All results below come from a machine-learned surrogate that estimates what the named method would give; none is a calculation or measurement. Some random noise has been added.

Note on magnesium occupying one Ge site sitting between the Sc0.9Si0.1O1.55 film and the Ge(001) surface (remark: an idealized interface; a learned potential made the glass): segregation energy with ML-r²SCAN is -2.4 eV.
The ML-HSE number for the incremental interstitial binding energy of the vacancy-dopant cluster AlV in diamond cubic Si (Fd-3m) after capturing the Ru_i defect (remark: all defects neutral) is 3.16 eV.
Modelling the first-neighbour pair formed by the niobium-on-W substitution and hydrogen substituting for Se in single-layer WSe2 with ML-HSE, one finds that the pair binding energy (energy of the isolated neutral defects minus that of the neutral pair) is 1.3 eV.
If you need the segregation energy (best interface site versus semiconductor bulk, negative values favour pile-up) for boron on a host lattice site at the junction of HfN and Si(001) (remark: an idealized interface), ML-r²SCAN gives -0.5 eV.
With ML-r2SCAN+rVV10, the work of separation (relaxed, with the impurity staying on whichever surface gives the lower energy) for a film of Au(111) on LiTaO3(10-10) with 10.7 atoms/nm² of sulfur at the interface (remark: this method failed a lab check: a work of adhesion's change between two substrates) is 0.5 J m⁻².
The ML-HSE value of the binding energy of the complex (neutral pair from neutral constituents, > 0 is attractive) for the complex formed by Bi at the Hf position and Co at the Hf position (Bi(Hf)–Co(Hf)) in ferroelectric orthorhombic HfO₂ is 3.97 eV.
We consider an interface between ZrOs and Si(001) containing the platinum interstitial (remark: an idealized interface), for which the ML-r²SCAN segregation energy (best interface site versus semiconductor bulk, negative values favour pile-up) is -3.0 eV.
Estimated bulk-to-interface transfer energy (dopant energy at the best interface site minus that in the semiconductor) for one antimony atom in place of a host Si atom at the interface of Si(001) with an overlayer of Cd (hcp) (remark: an idealized interface) (ML-r²SCAN): -1.3 eV.
For reference, the ML-HSE binding energy of the complex (energy cost of separating the pair) for neutral defects for Cu on Ge's site next to interstitial Al in zinc-blende SiGe (F-43m, an ordered alloy) is 3.5 eV.
For the Cu(001)/TiSi-ended Ti5Si3(10-11) interface with carbon at a dose of 1.4e15 cm^-2 (remark: not checked against measurements), the separation energy per unit area (after relaxation, impurity kept on the side that minimizes the energy) at the ML-r²SCAN level of theory is 1.8 J m⁻².
Applied to the (Cu_Si–Sc_Si) defect complex in diamond cubic Si (No. 227), ML-HSE gives the binding energy Eb (positive means attraction) for neutral defects as 1.7 eV.
ML-r²SCAN puts the relaxed adhesion energy (work per area to split the interface, minimized over which surface keeps the impurity) for Ag(001) on Ta-ended ε-TaN-type TaN(0001) with a sheet density of 1.4e15 fluorine atoms per cm² between them (remark: not checked against measurements) at 0.2 J m⁻².
Going by ML-r²SCAN, the bulk-to-interface segregation energy for an extra carbon atom between lattice sites at the K/Si(111) interface (remark: an idealized interface) should be -1.0 eV.
The entry for an O self-interstitial paired with Mo in an interstitial position in α-quartz germanium dioxide records the ML-HSE association energy for neutral pair from neutral constituents (positive if bound) as about 5.1 eV.
